## monoclinic K₃HgF₇ (Cm, monoclinic), native mercury interstitial (Hgᵢ)
ML-r2SCAN with HSE06 band edges results
remark: further charges may be stable
(-/0) level relative to the valence band maximum: 2.31 eV

## monoclinic MgCdTe₂ (Cm, monoclinic), antisite tellurium on the cadmium sublattice (Te_Cd)
ML-r2SCAN+rVV10 with HSE06 band edges results
remark: further charges may be stable
(-/0) level relative to the valence band maximum: 1.60 eV

## orthorhombic CaGa₂S₄ (calcium gallium sulfide) (Fddd, orthorhombic), iron substituting for calcium (Fe_Ca)
ML-r2SCAN with HSE06 band edges results
remark: further charges may be stable
(-/0) level relative to the valence band maximum: 2.73 eV

## orthorhombic Bi₂S₂BrCl (Pmm2, orthorhombic), bismuth monovacancy (V_Bi)
ML-r2SCAN+rVV10 with HSE06 band edges results
remark: further charges may be stable
(-/0) level relative to the valence band maximum: 0.90 eV

## monoclinic AgCdAlTe₃ (Cm, monoclinic), silver monovacancy (V_Ag)
ML-r2SCAN+rVV10 with HSE06 band edges results
remark: further charges may be stable
(-/0) level relative to the valence band maximum: 0.06 eV

## Ba2InSbO6 (Fm-3m), N on O's site
ML-DD-RSH-CAM results
remark: further charges may be stable
(-/0) level relative to the valence band maximum: 3.39 eV

## monoclinic Li₆Ho(BO₃)₃ (P2₁/c, monoclinic), lithium monovacancy (V_Li)
ML-HSE06 hybrid DFT results
remark: further charges may be stable; 4f levels left out
(-/0) level relative to the valence band maximum: 0.80 eV

## orthorhombic PbO (plumbous oxide) (Pbcm, orthorhombic), nitrogen substituting for oxygen (N_O)
ML-r2SCAN+rVV10 with HSE06 band edges results
remark: further charges may be stable
(-/0) level relative to the valence band maximum: 1.07 eV

## monoclinic BaWO₄ (barium tungsten oxide) (P2₁/c, monoclinic), interstitial hydrogen atom (Hᵢ)
ML-HSE06 hybrid DFT results
remark: further charges may be stable
(-/0) level relative to the valence band maximum: 4.56 eV

## monoclinic YGa₇N₈ (Cm, monoclinic), antisite gallium on the nitrogen sublattice (Ga_N)
ML-r2SCAN with HSE06 band edges results
remark: further charges may be stable
(-/0) level relative to the valence band maximum: 2.27 eV

## Sc2O3 (P-3m1), La on Sc's site
ML-r2SCAN with HSE06 band edges results
remark: further charges may be stable
(-/0) level relative to the valence band maximum: 5.27 eV

## monoclinic BaMoS₄ (C2/m, monoclinic), molybdenum monovacancy (V_Mo)
ML-HSE06 hybrid DFT results
remark: further charges may be stable
(-/0) level relative to the valence band maximum: 1.75 eV